Approximate values from a learned model (not first-principles results).

With ML-r2SCAN+rVV10, we obtain for monoclinic Al2PbS4 (Pc, #7) an effective mass of holes of 1.85 m_e.

With ML-r2SCAN+rVV10, we obtain for tetragonal Hg3MgTe4 (I-42m, #121) an effective mass of holes of 0.58 m_e.

With ML-r2SCAN+rVV10, we obtain for tetragonal Sc2Sr3O6 (I4/mmm, #139) an effective mass of holes of 1.36 m_e.

Calculations on trigonal InTiCdCl6 (P312, #149) with ML-r2SCAN+rVV10 yield an effective mass of holes of 2.97 m_e.

Calculations on tetragonal Tl2LiNaTe4 (I-4, #82) with ML-r2SCAN+rVV10 yield an effective mass of holes of 0.76 m_e.

Calculations on monoclinic PbSnBeMnSe2S2 (Cc, #9) with ML-HSE06 with spin-orbit coupling where it matters, averaged at 300 K yield an avg. mh* at the HSE06 level of 0.77 m_e.

Calculations on SrTl2Sn2F12 (P4/m) with ML-r²SCAN yield an effective mass of holes of 4.1 m_e.

With ML-r2SCAN+rVV10, we obtain for monoclinic C4H8BrNO2Se (P2_1/c, #14) an effective mass of holes of 4.7 m_e.

With ML-r2SCAN, averaged at 300 K, over all directions, we obtain for K3SiAgO4 (P-1) a mean hole effective mass mh* of 7.6 m_e.

Calculations on trigonal Mo4HgNa7F24 (P-31m, #162) with ML-r2SCAN+U yield an effective mass of holes of 17.4 m_e.

With ML-HSE06 with spin-orbit coupling where it matters, averaged at 300 K, over all directions, we obtain for monoclinic Cu2GeTeS2 (Cc, #9) an avg. mh* at the HSE06 level of 0.55 m_e.

Calculations on orthorhombic Li2SeO4 (Cmcm, #63) with ML-r²SCAN yield an effective mass of holes of 2.91 m_e.

With ML-r²SCAN, we obtain for orthorhombic CoSr2MgO4 (Cmcm, #63) an effective mass of holes of 9.2 m_e.

With ML-r2SCAN+rVV10, averaged at 300 K, we obtain for trigonal CdAs2O6 (P-31m, #162) a mean hole effective mass mh* of 2.49 m_e.

With ML-r2SCAN+rVV10, we obtain for CuInGeS4 (I-4) an effective mass of holes of 1.53 m_e.

With ML-r2SCAN+rVV10, we obtain for orthorhombic SnHgRb2S4 (Pna2_1, #33) an effective mass of holes of 2.33 m_e.